# Approximate values from a learned model for real and hypothetical materials (not simulated directly)

We ran ML-DFT-HSE06 on NbAl2V2Mo3O16 in P4_2nm, no. 102 and found that its electronic permittivity is 6.37. When HoNb4Ag3O10 in P-43n, no. 218 is calculated with ML-DFT-HSE06, the electronic permittivity is 9.2. When CsBr in Cmcm, no. 63 is calculated with ML-DFT-HSE06, the electronic permittivity is 2.67. We ran ML-DFT-r2SCAN on Ba(N3)2 in P21/m and found that its electronic permittivity by r2SCAN is 2.90. When PtGeSe in Pca2_1, no. 29 is calculated with ML-DFT-r2SCAN, the electronic permittivity is 19.3. We ran ML-DFT-HSE06 on SrIn2Al2O7 in I4/mmm and found that its electronic permittivity is 3.67. When K2Ag2Cu2TaVTe8 in P2_1, no. 4 is calculated with ML-DFT-r2SCAN, the electronic permittivity by r2SCAN is 7.51. When Li8N2Po in I41md is calculated with ML-DFT-r2SCAN, the electronic permittivity by r2SCAN is 5.85.